Surrogate-model predictions

We ran estimated DFT-HSE06 on the Be-O pair (Be_Si–O_Si) in 4H-silicon carbide (remark: shallow levels aren't counted) and found that its acceptor level (0/−) above Ev is 1.58 eV. When the Sb-Ni pair (Sb_Si–Ni_i) in hafnium orthosilicate (No. 141) is calculated with ML-predicted DFT-HSE06 (remark: shallow levels aren't counted), the transition level (4+/3+) above Ev is 0.27 eV. When Si interstitial migration in rhombohedral lithium tantalate (doubly positive) is calculated with ML-estimated DFT-r2SCAN, the migration barrier is 1.48 eV. When Ga interstitial migration in orthorhombic yttrium trifluoride (singly negative) is calculated with ML-estimated DFT-r2SCAN, the migration barrier is 0.77 eV. When S interstitial migration in zinc blende ZnTe (net charge 0) is calculated with ML-estimated DFT-HSE06, the migration barrier is 0.67 eV. We ran surrogate DFT-HSE06 on the Mg-Mn pair (Mg_Zn–Mn_i) in IGZO (No. 10) (ordered alloy structure) (remark: shallow levels aren't counted) and found that its transition level (4+/3+) above Ev is 0.39 eV. When the S-Y pair (S_O–Y_Si) in sinoite (disilicon dinitride oxide) is calculated with surrogate DFT-HSE06 (remark: shallow levels aren't counted), the triple donor level (3+/2+) above Ev is 0.7 eV. We ran surrogate DFT-HSE06 on Sn on Si's site next to interstitial Be in α-quartz SiO2 (P3221) and found that its Eb (Sn_Si⁰ + Be_i⁰ → (Sn_Si-Be_i)⁰, positive = bound) is 2.16 eV. We ran estimated DFT-r2SCAN on I interstitial migration in diamond-cubic silicon (singly positive) and found that its migration barrier is 1.77 eV. We ran ML-DFT-HSE06 on the Cd-N pair (Cd_Ga–N_i) in alpha-gallium(III) nitride (remark: shallow levels aren't counted) and found that its donor level (+/0) below Ec is 2.24 eV. When Be on O's site next to Lu on Be's site in wurtzite BeO (P63mc) is calculated with estimated DFT-HSE06, the Eb (Fermi level at the conduction band minimum, positive = bound) is 2.13 eV. We ran ML-predicted DFT-HSE06 on the Fe-Cu pair (Fe_Hf–Cu_i) in monoclinic hafnia (No. 14) (remark: shallow levels aren't counted) and found that its transition level (−/3−) above Ev is 5.38 eV. We ran ML-predicted DFT-r2SCAN on H interstitial migration in tetragonal STO (singly negative) and found that its migration barrier is 0.91 eV. We ran estimated DFT-HSE06 on the Ru-Sn pair (Ru_C–Sn_C) in carbon (No. 227) (remark: shallow levels aren't counted) and found that its double acceptor level (−/2−) below Ec is 0.04 eV. We ran ML-predicted DFT-HSE06 on the Lu-Sn pair (Lu_Ga–Sn_Ga) in zinc blende gallium(III) phosphide and found that its Eb (Fermi level at the conduction band minimum, positive = bound) is 0 eV. When the Be-F pair (Be_B–F_As) in cubic boron arsenide (No. 216) is calculated with ML-estimated DFT-HSE06, the Eb (Be_B⁻ + F_As⁰ → (Be_B-F_As)⁻, positive = bound) is 1.38 eV. We ran surrogate DFT-HSE06 on the Be-K pair (Be_Al–K_Al) in sapphire (aluminum oxide) and found that its Eb (Be_Al⁰ + K_Al⁰ → (Be_Al-K_Al)⁰, positive = bound) is 1.77 eV. When Ca on Ge's site next to interstitial F in diamond-cubic Ge (Fd-3m) is calculated with ML-predicted DFT-HSE06, the Eb (Fermi level in the middle of the gap, positive = bound) is 0.89 eV. We ran estimated DFT-HSE06 on Al on Ga's site next to Zn on Ga's site in zinc-blende GaAs (F-43m) and found that its Eb (Al_Ga⁰ + Zn_Ga⁻ → (Al_Ga-Zn_Ga)⁻, positive = bound) is 0 eV. When Mg migration by the vacancy mechanism in CoSi2 (Fm-3m) (fluorite-type, on Si's site, paired with a vacancy of Si) is calculated with ML-predicted DFT-r2SCAN, the migration barrier is 1.91 eV. We ran estimated DFT-HSE06 on C on N's site next to F on N's site in h-BN (P63/mmc) (remark: shallow levels aren't counted) and found that its acceptor level (0/−) above Ev is 4.23 eV. We ran ML-DFT-r2SCAN on Mn migration by the vacancy mechanism in YOF (R-3m) (rhombohedral, on Y's site, paired with a vacancy of Y, charge +1) and found that its migration barrier is 3.47 eV. We ran surrogate DFT-r2SCAN on vanadium interstitial migration in β-silicon nitride (net charge 0) and found that its migration barrier is 0.66 eV. When the F-O pair (F_O–O_Hf) in ordered Hf0.5Zr0.5O2 (No. 7) (ordered alloy structure) is calculated with surrogate DFT-HSE06, the Eb (F_O⁺ + O_Hf⁰ → (F_O-O_Hf)⁺, positive = bound) is 0.74 eV.